These calculated values have been blurred a little, so none is exact

When a nearest-neighbor pair of a Mg_Hf substitution and carbon replacing an oxygen atom in monoclinic HfO2 (space group P21/c) is calculated with approximate HSE06 (remark: the host may rearrange around C_O–Mg_Hf(+4); C_O–Mg_Hf(+4) may not be converged), the transition level above valence band (+4/+2) is 2.06 eV.
We ran approximate HSE06 on an extra, interstitial nitrogen atom next to an oxygen atom at an interstitial site in 4H-SiC (remark: N_i–O_i can rearrange into a lower defect; the host may rearrange around N_i–O_i(+1); N_i can rearrange into a lower defect) and found that its complex binding energy, N_i(+1) + O_i(0) → N_i–O_i(+1) is 2.3 eV.